Wherever a method is named below, the value is a machine-learned estimate of what it would give, not a calculation or measurement. Some random noise has been added.

For H substituting for Sb immediately neighbouring the C-on-Sb substitution in GaSb (F-43m), ML-estimated HSE06 gives the neutral-pair binding energy (positive when the pair is more stable than its separate neutral parts) as 0.8 eV.
The pair binding strength (energy by which the neutral pair lies below its separate neutral constituents) that ML-estimated HSE06 assigns to a pair of adjacent defects in Al2O3 (C2/m) comprising substitutional Na on the Al site and a single Te atom replacing O is 2.8 eV.
When S substituting for O and one Si atom in place of a host O atom side by side in wurtzite BeO (remark: all defects neutral) is treated with ML-estimated HSE06, the binding energy is 1.0 eV.
In the case of an extra Ni atom between lattice sites as a nearest neighbour of Au on the Cu sublattice in cuprite Cu2O, the defect binding energy (pair and separate parts all uncharged, positive means bound) from ML-estimated HSE06 is 0.6 eV.
The table lists the ML-estimated HSE06 pairwise binding energy for C substituting for O with a single Ag atom replacing Ge as its nearest neighbour in rutile GeO2 (remark: all defects neutral) as about 1.1 eV.
Checked the ML-estimated HSE06 binding energy (separated minus paired, all defects neutral) for the nearest-neighbour pair of the Cd_W substitutional defect and the Ti interstitial in bulk 2H-WS2 and got 4.4 eV.
If you need the association energy (energy released on pairing, with all species neutral) for substitutional Al on the La site and Si substituting for La side by side in hexagonal La2O3, ML-estimated HSE06 gives 0.7 eV.
Applied to an interstitial Al atom in the first coordination shell of Mo at an interstitial site in BN (P63/mmc), ML-estimated HSE06 gives the binding energy (separated minus paired, all defects neutral) as about 2.8 eV.
Entry for a complex of one F atom in place of a host O atom and P at a site normally held by O at nearest-neighbour separation in rutile GeO2: ML-estimated HSE06 complex binding energy (sum of the two neutral formation energies minus that of the neutral pair) = 1.87 eV.
If ML-estimated HSE06 is used for the nearest-neighbour pair of one Mn atom in place of a host W atom and an interstitial Li atom in bulk 2H-WSe2 (remark: all defects neutral), the resulting defect-defect binding energy is 1.4 eV.
The ML-estimated HSE06 result for the pair stabilization energy (energy saved by combining two neutral defects into a neutral complex) of substitutional Cl on the O site with the H-on-O substitution as its nearest neighbour in anatase TiO2 is 1.5 eV.
With exchange and correlation described by ML-estimated HSE06, the binding energy (separated minus paired, all defects neutral) for Br occupying one As site directly beside the W_i defect in zinc-blende GaAs is 0.53 eV.
Our ML-estimated HSE06 estimate of the pair binding energy for the nearest-neighbour configuration of the Mn_i defect and the Au interstitial in InP (remark: all defects neutral) is about 1.22 eV.
Our ML-estimated HSE06 estimate of the binding energy (energy released when two neutral defects form a neutral pair) for W substituting for Ge and Ta occupying one Ge site side by side in quartz-type GeO2 is about 2.4 eV.
Our ML-estimated HSE06 estimate of the pair binding energy (energy of the isolated neutral defects minus that of the neutral pair) for a defect pair in bulk 2H-WS2 with substitutional Sn on the W site next to the O_S substitutional defect is 0.11 eV.
With the ML-estimated HSE06 functional, the association energy (energy released on pairing, with all species neutral) for the Sb_P substitutional defect and the V_P defect side by side in GaP works out to 0.76 eV.
